These calculated values have been blurred a little, so none is exact.

Approximate r2SCAN+rVV10 unrelaxed work of separation W_sep for the ML SnSe/ZrC (100) interface (remark: the sheet didn't stay whole): 0.42 J/m².
Entry for the ML PbI₂/Hf (0001) interface (remark: the sheet didn't stay whole): approximate r2SCAN+rVV10 unrelaxed work of separation W_sep = about 2.6 J/m².
The entry for a film of crystalline CuNi on a-HfSiO₄, with 2 O/nm² at the interface (remark: a learned potential made the glass) records the approximate r2SCAN meta-GGA unrelaxed work of separation as about 0.96 J/m².
This section concerns the ML WSSe (S side down)/Ag (100) interface, whose unrelaxed work of separation W_sep in approximate r2SCAN+rVV10 is 0.70 J/m².
With exchange and correlation described by approximate r2SCAN+rVV10, the unrelaxed work of separation W_sep for the ML ZrNCl/Pd (110) interface is about 0.4 J/m².
This section concerns the ML arsenene/Ag (110) interface, whose unrelaxed work of separation W_sep in approximate r2SCAN+rVV10 is about 0.97 J/m².
The short answer is that the approximate r2SCAN meta-GGA unrelaxed work of separation for a film of crystalline HfYN₂ on a-HfO₂, with 2 O/nm² at the interface (remark: a learned potential made the glass) is about 3.6 J/m².
